Output of a DFT surrogate for materials that may not exist:

Task: estimate the ML-DFT-r2SCAN result for Ni1 Sc3 Si3 (Pnma).
Answer: intraband plasma frequency 2.06 eV

Task: estimate the ML-DFT-r2SCAN result for Al1 Ba3 Sn4 Ta12 (Pmc2₁).
Answer: intraband plasma frequency 2.13 eV

Q: What does ML-DFT-r2SCAN give for Al2 Li1 Ru1 (P3m1)?
A: The intraband plasma frequency is 5.50 eV.

Q: What does ML-DFT-r2SCAN give for Na1 Pt1 (Cmcm)?
A: The intraband plasma frequency is 5.28 eV.

Task: estimate the ML-DFT-r2SCAN result for In1 Pt2 Ti2 (P4₂/mnm).
Answer: intraband plasma frequency 3.07 eV

Task: estimate the ML-DFT-r2SCAN result for Fe1 Rh2 Zr3 (P4/mmm).
Answer: intraband plasma frequency 4.63 eV

Q: What does ML-r2SCAN, from the Fermi surface give for Cd15 Co2 In3 Sc15 (R3)?
A: The average Drude plasma frequency is 2.00 eV.

Q: What does ML-DFT-r2SCAN give for Ga9 Pt3 Sn2 Sr1 Zr12 (P1)?
A: The intraband plasma frequency is 1.85 eV.

Q: What does ML-DFT-r2SCAN give for Au1 Nb8 Te1 Ti2 (P4/mmm)?
A: The intraband plasma frequency is 3.69 eV.

Q: What does ML-DFT-r2SCAN give for CsK2Pd4Sn2 (Fmm2)?
A: The intraband plasma frequency is 2.79 eV.

Task: estimate the ML-DFT-r2SCAN result for Fe2 Pd1 Pt1 (Cmmm).
Answer: intraband plasma frequency 6.36 eV

Task: estimate the ML-DFT-r2SCAN result for Co1 Fe1 Ga1 V1 (F-43m).
Answer: intraband plasma frequency 3.18 eV